Rough figures, taken from calculations and perturbed at random

Crystal, Case, Theory, Location of ε(0/-1) above the valence band edge [eV]
alpha-quartz SiO2, B_Si-Zr_Si pair, approximate HSE06, 2.43